Estimated by a model fitted to DFT

Formula, Functional, Remark, Result
NbIr3 (110)/Hf (10-11) interface, estimated r²SCAN+rVV10, -, interface separation energy 6.19 J/m^2
P6/mmm NbAu2(11-20) on Fd-3m LaRu2(110), estimated r²SCAN+rVV10, -, interface separation energy 3.82 J/m^2
Ru (10-11)/Ca (100) interface, estimated r²SCAN+rVV10, -, interface separation energy 2.58 J/m^2
LuVO4 (100)/cubic GeTe (111) interface, estimated r²SCAN+rVV10, -, interface separation energy 0.38 J/m^2
Rh (001) on Ta-ended ε-TaN-type TaN (0001), estimated r²SCAN+rVV10, "this method has passed no lab check, and failed one on pairs that react", work of interfacial separation per unit area 6.75 J/m^2
K(110) on LaOBr(001) (matlockite structure), estimated r²SCAN+rVV10, this method failed a lab check: a work of adhesion's change between two substrates, work of interfacial separation per unit area 0.35 J/m^2
Tc (0001)/Pd3S (001) interface, estimated r²SCAN+rVV10, -, interface separation energy 3.29 J/m^2
perovskite CaSnO3 (010)/AgLaOS (001) interface, estimated r²SCAN+rVV10, -, interface separation energy 1.59 J/m^2
Fe3Si (110)/BeS (110) interface, estimated r²SCAN+rVV10, this method failed a lab check: work of separation, interface separation energy 1.24 J/m^2
Ti (0001) on LiGaO2 (100), estimated r²SCAN+rVV10, this method failed a lab check: a work of adhesion's change between two substrates, work of interfacial separation per unit area 3.02 J/m^2
tetragonal ZrO2 (001)/ThOSe (001) interface, estimated r²SCAN+rVV10, -, interface separation energy 0.34 J/m^2
NbAu2 (11-20)/SmRh (110) interface, estimated r²SCAN+rVV10, -, interface separation energy 3.25 J/m^2